Learned estimates of DFT results.

ML-HSE06 run on TlPu(CO₃)₂ in C2/c, no. 15, Tlᵢ (remark: further charges may be stable) finished: transition level ε(0/+1) measured from the VBM = 2.77 eV
ML-HSE06 run on GaAl₂N₃ in Cc, no. 9, S_N (remark: further charges may be stable) finished: transition level ε(0/+1) measured from the VBM = 4.41 eV
ML-r2SCAN with HSE06 band edges run on Ga3AlN4 in Pm, C on N's site (remark: further charges may be stable) finished: transition level ε(0/+1) measured from the VBM = 0.49 eV
ML-DD-RSH-CAM run on ordered Cd₀.₅Zn₀.₅Te in C2, no. 5, Zn_Te (remark: further charges may be stable) finished: transition level ε(0/+1) measured from the VBM = 1.19 eV
ML-DD-RSH-CAM run on BiTa7O19 in P-6c2, O vacancy (remark: further charges may be stable) finished: transition level ε(0/+1) measured from the VBM = 3.97 eV
ML-DD-RSH-CAM run on Ag3BO3 in R-3c, Ba on Ag's site (remark: further charges may be stable) finished: transition level ε(0/+1) measured from the VBM = 2.94 eV
ML-HSE06 run on AgNiSbS₃ in P2₁2₁2₁, no. 19, O_Sb (remark: further charges may be stable) finished: transition level ε(0/+1) measured from the VBM = 0.40 eV
ML-r2SCAN with HSE06 band edges run on terbium(III) sulfide (Tb₂S₃) in Pnma, no. 62, Ga_Tb (remark: further charges may be stable; 4f levels left out) finished: transition level ε(0/+1) measured from the VBM = 0.19 eV
ML-HSE06 run on Ba2GeTe2Se2 in P21/m, As on Ge's site (remark: further charges may be stable) finished: transition level ε(0/+1) measured from the VBM = 0.67 eV
ML-r2SCAN with HSE06 band edges run on KAlTe₂ in I4̄2d, no. 122, K_Te (remark: further charges may be stable) finished: transition level ε(0/+1) measured from the VBM = 1.68 eV
ML-DD-RSH-CAM run on RbMgAlF₆ in Imma, no. 74, Mg_Al (remark: further charges may be stable) finished: transition level ε(0/+1) measured from the VBM = 2.38 eV
ML-r2SCAN+rVV10 with HSE06 band edges run on K₄ZnSb₂ in R3̄m, no. 166, Kᵢ (remark: further charges may be stable) finished: transition level ε(0/+1) measured from the VBM = 1.48 eV
ML-HSE06 run on Ag₂MgHfO₄ in Pbcn, no. 60, Ag_Hf (remark: further charges may be stable) finished: transition level ε(0/+1) measured from the VBM = 0.15 eV
ML-r2SCAN with HSE06 band edges run on YPO4 in I41/amd, Fe on Y's site (remark: further charges may be stable) finished: transition level ε(0/+1) measured from the VBM = 0.60 eV
ML-HSE06 run on MgSnSb₂ in I4̄2d, no. 122, C_Sb (remark: further charges may be stable) finished: transition level ε(0/+1) measured from the VBM = 0.01 eV
ML-r2SCAN with HSE06 band edges run on Al₂CS in P4̄m2, no. 115, Si_Al (remark: further charges may be stable) finished: transition level ε(0/+1) measured from the VBM = 1.11 eV
ML-HSE06 run on SrSiTeO₆ in P312, no. 149, I_Te (remark: further charges may be stable) finished: transition level ε(0/+1) measured from the VBM = 1.95 eV
ML-r2SCAN+rVV10 with HSE06 band edges run on Ti3Sn2Se8 in C2/m, interstitial Ti (remark: further charges may be stable) finished: transition level ε(0/+1) measured from the VBM = 0.52 eV
ML-HSE06 run on La₂Cu₂O₂TeS in P4mm, no. 99, Zr_La (remark: further charges may be stable) finished: transition level ε(0/+1) measured from the VBM = 1.60 eV
ML-r2SCAN with HSE06 band edges run on indium tantalate (InTaO₄) in C2/m, no. 12, v_Ta (remark: further charges may be stable) finished: transition level ε(0/+1) measured from the VBM = 1.40 eV
ML-HSE06 run on AgGaGe2O6 in C2/c, Ge vacancy (remark: further charges may be stable) finished: transition level ε(0/+1) measured from the VBM = 0.27 eV
ML-HSE06 run on potassium silicide (KSi) in C2/c, no. 15, v_Si (remark: further charges may be stable) finished: transition level ε(0/+1) measured from the VBM = 0.72 eV
ML-r2SCAN with HSE06 band edges run on MgZn2Se3 in Cc, Al on Zn's site (remark: further charges may be stable) finished: transition level ε(0/+1) measured from the VBM = 2.78 eV
ML-HSE06 run on InGeSe in R3̄m, no. 166, Cl_Se (remark: further charges may be stable) finished: transition level ε(0/+1) measured from the VBM = 0.75 eV